Machine-learning estimates, not calculations

Within estimated HSE06, a complex of tantalum replacing a hafnium atom and an extra, interstitial iron atom in monoclinic HfO2 (remark: shallow levels aren't counted) is found to have a transition level below conduction band (0/-1) of 0.65 eV.